Surrogate-model predictions

| Compound | System | Functional | Remark | Transition level above valence band (+3/+1) [eV] |
|---|---|---|---|---|
| m-HfO₂ | nearest-neighbor Li(Hf)–S(O) pair | ML-predicted HSE06 | shallow levels aren't counted | 1.88 |